These calculated values have been blurred a little, so none is exact.

For a system consisting of the (Sb(Ge)–Si(Ge)) defect complex in Ge, the approximate HSE association energy (Fermi level in the middle of the gap, energy cost of separating the pair) is -0.4 eV.
For the migration barrier for 3D diffusion of Zn migration by the interstitial mechanism in MgO (Fm-3m, rock-salt, charge +2), approximate HSE yields about 0.88 eV.
Turning to Bi2Se3 on phosphorene (remark: unreliable, as it has next to no gap; this method failed a lab check: barrier for holes), the approximate r²SCAN+rVV10 with HSE06 band edges barrier height for holes going from phosphorene to Bi₂Se₃ amounts to about 0.73 eV.
Modelling the (Hᵢ–Hᵢ) defect complex in β-Si₃N₄ (P6₃/m) with approximate HSE, one finds that the E_c − ε(0/2-) is about 0.89 eV.
Estimated electron SBH shift for the As-doped a-Ti₀.₃₃(Si,Ge)0.67/Si₀.₅Ge₀.₅ contact (sample 2, dopant on Ge site 5 of the film, next to 5 Ti, 1 Ge and 1 Si) (approximate r²SCAN (Ansatz, on VASP's structure, k points: 4)): about -0.08 eV.
The entry for N migration by the vacancy mechanism in HfO2 (P21/c, monoclinic, on O's site, paired with a vacancy of O, charge -1) records the approximate HSE barrier to migration in the [0 1 0] direction as 3.33 eV.
The approximate HSE data give the association energy ((Ge(Si)-Vac(Si))[3-] formed from Ge(Si)[0] + Vac(Si)[3-], energy cost of separating the pair) for the (Ge(Si)–Vac(Si)) defect complex in 4H-SiC (remark: Ge_Si–v_Si can rearrange into a lower defect; v_Si can rearrange into a lower defect) as about -0.2 eV.
Q: What is the approximate r²SCAN+rVV10 with HSE06 band edges barrier height for electrons going from GaP to GeTe for Fm-3m GeTe(100) on F-43m GaP(110)? A: -0.80 eV.
We consider the (S(N)–Vac(N)) defect complex in AlN, for which the approximate PBE0 ε(1+/0) − E_v is about 5.18 eV.
In the case of FeSn on an AlGaAs₂ (110) substrate (remark: this method failed its lab check), the n-type Schottky barrier height from approximate r²SCAN with HSE06 band edges is 0.34 eV.
For a system consisting of the (Vac(Al)–Vac(O)) defect complex in theta-Al₂O₃, the approximate HSE E_c − ε(2-/3-) is about 0.67 eV.
Checked the approximate HSE association energy (Fermi level at the conduction band minimum, energy cost of separating the pair) for the (Ca(Hf)–Sn(Hf)) defect complex in monoclinic HfO₂ (remark: some electrons of Ca_Hf–Sn_Hf(-4) may be the host's own) and got about -0.8 eV.
Checked the approximate r²SCAN most negative segregation energy for Ta in Mo at 650 K and got about -0.2 eV.
For Vac(In) in c-In₂O₃, approximate HSE gives the metastable ε(2-/3-) − E_v as about 1.6 eV.
